A fitted model's guesses for real and hypothetical materials

crystal & theory & remark & electron Schottky barrier [eV] \\
\hline
tetragonal Mn2Au (001) on a 4H SiC (0001)B substrate, lattice match 3 & ML-r²SCAN+rVV10 with HSE06 band edges & this method failed a lab check & 1.32 \\
orthorhombic Ir2Si (010) on a hexagonal BN (0001) substrate & ML-r²SCAN+rVV10 with HSE06 band edges & this method failed a lab check & 3.50 \\